Values estimated by a neural network for possibly hypothetical materials (not first-principles results)

AlKSi<sub>2</sub>C<sub>3</sub>(101) slab in P4<sub>2</sub>/mmc, No. 131 by ML-DFT-r2SCAN -> ionization potential (IP) 2.78 eV